ML estimates for possibly hypothetical materials (not first-principles results)

formula; theory; remark; result
mullite-type Bi₂Al₄O₉(010)/cubic Si(110) heterostructure; ML-r2SCAN+rVV10 with HSE06 band edges; -; valence band offset ΔE_v (positive if lower in Si) -2.5 eV
orthorhombic KO(111)/ScTaS₄(010) [P2/c] heterostructure; ML-r2SCAN+rVV10 with HSE06 band edges; -; valence band offset ΔE_v (positive if lower in ScTaS₄) 0.6 eV
zinc-blende AlSb(110)/orthorhombic LaFeO₃(100) heterostructure; ML-r2SCAN+rVV10 with HSE06 band edges; -; valence band offset ΔE_v (positive if lower in LaFeO₃) 2.6 eV
I4/mmm Ba2ZrO4(001) on Ia-3 Mg3P2(110); ML-r2SCAN+rVV10 with HSE06 band edges; -; valence band offset ΔE_v (positive if lower in Mg₃P₂) -1.9 eV
orthorhombic perovskite NaMgF₃(001)/cubic BaTiO₃(110) heterostructure; ML-r2SCAN+rVV10 with HSE06 band edges; -; valence band offset ΔE_v (positive if lower in BaTiO₃) -3.3 eV
tetragonal ZnP₂(001)/cubic InAs(110) heterostructure; ML-r2SCAN+rVV10 with HSE06 band edges; -; valence band offset ΔE_v (positive if lower in InAs) -0.4 eV
tetragonal SnO₂(100)/cubic PbSe(100) heterostructure, coincidence cell 3; ML-r2SCAN+rVV10 with HSE06 band edges; -; valence band offset ΔE_v (positive if lower in PbSe) -3.4 eV
orthorhombic AlGaN₂(100) [wurtzite (11-20)]/hexagonal InN(0001)A heterostructure; ML-r2SCAN+rVV10 with HSE06 band edges; -; valence band offset ΔE_v (positive if lower in InN) -0.9 eV
tetragonal Cu₂ZnSnSe₄(100)/cubic ScN(100) heterostructure; ML-r2SCAN+rVV10 with HSE06 band edges; -; valence band offset ΔE_v (positive if lower in ScN) -0.3 eV
antifluorite Na₂O(110)/hexagonal K₃P(0001) heterostructure, coincidence cell 2; ML-r2SCAN+rVV10 with HSE06 band edges; -; valence band offset ΔE_v (positive if lower in K₃P) -2.1 eV
β-PbF₂(110)/tetragonal Si₃Ge(112) [diamond structure (110)] heterostructure; ML-r2SCAN+rVV10 with HSE06 band edges; -; valence band offset ΔE_v (positive if lower in Si₃Ge) -3.4 eV
F-43m CdSe(110) on P42/mnm SnO2(100); ML-r2SCAN+rVV10 with HSE06 band edges; -; valence band offset ΔE_v (positive if lower in SnO₂) 2.2 eV
cubic RbAu(110)/tetragonal AgLaOS(001) heterostructure; ML-r2SCAN+rVV10 with HSE06 band edges; -; valence band offset ΔE_v (positive if lower in AgLaOS) 0.8 eV
tetragonal BaS₃(001)/zinc-blende BeTe(110) heterostructure; ML-r2SCAN+rVV10 with HSE06 band edges; -; valence band offset ΔE_v (positive if lower in BeTe) -1.4 eV
tetragonal Ba₂OTe(001)/orthorhombic CaTiO₃(010) heterostructure, coincidence cell 3; ML-r2SCAN+rVV10 with HSE06 band edges; -; valence band offset ΔE_v (positive if lower in CaTiO₃) 2.5 eV
cubic SrTiO₃(110)/tetragonal SrTiN₂(001) heterostructure, coincidence cell 2; ML-r2SCAN+rVV10 with HSE06 band edges; -; valence band offset ΔE_v (positive if lower in SrTiN₂) -2.9 eV
rhombohedral RbNdS₂(0001)/tetragonal CuInSe₂(101) heterostructure; ML-r2SCAN+rVV10 with HSE06 band edges; 4f levels left out; valence band offset ΔE_v (positive if lower in CuInSe₂) 0.6 eV
cubic BaTe(100)/rhombohedral SnSb₂Te₄(0001) heterostructure; ML-r2SCAN+rVV10 with HSE06 band edges; -; valence band offset ΔE_v (positive if lower in SnSb₂Te₄) -0.1 eV
cubic TlBr(110)/rock-salt MgO(100) heterostructure; ML-r2SCAN+rVV10 with HSE06 band edges; -; valence band offset ΔE_v (positive if lower in MgO) 0.7 eV
tetragonal CaMoO₄(001)/cubic SrF₂(111) heterostructure, coincidence cell 3; ML-r2SCAN+rVV10 with HSE06 band edges; -; valence band offset ΔE_v (positive if lower in SrF₂) 1.7 eV
cuprite Cu₂O(110)/α-CdP₂(110) heterostructure, coincidence cell 3; ML-r2SCAN+rVV10 with HSE06 band edges; -; valence band offset ΔE_v (positive if lower in CdP₂) 0.0 eV
tetragonal BaCu₂O₂(001)/matlockite-type PbBrF(001) heterostructure; ML-r2SCAN+rVV10 with HSE06 band edges; -; valence band offset ΔE_v (positive if lower in PbBrF) 2.8 eV
rhombohedral KErTe₂(10-14)/tetragonal SnO(001) heterostructure; ML-r2SCAN+rVV10 with HSE06 band edges; 4f levels left out; valence band offset ΔE_v (positive if lower in SnO) -0.2 eV
cubic RuSi(100)/hexagonal MoTe₂(0001) heterostructure; ML-r2SCAN+rVV10 with HSE06 band edges; -; valence band offset ΔE_v (positive if lower in MoTe₂) 0.5 eV